largely disordered BeZr on amorphous ZrO2 by ML-r²SCAN (remark: a learned potential made the glass) => unrelaxed W_ad 4.33 J/m2
crystalline Nb₃VN₄/a-Al₂O₃ interface, with 7 O/nm² at the interface by ML-r²SCAN (remark: a learned potential made the glass) => unrelaxed W_ad 3.20 J/m2
Rh₃W/a-Al₂O₃ interface by ML-r²SCAN (remark: a learned potential made the glass) => unrelaxed W_ad 1.46 J/m2
crystalline TiV/a-HfSiO₄ interface by ML-r²SCAN (remark: a learned potential made the glass) => unrelaxed W_ad 3.33 J/m2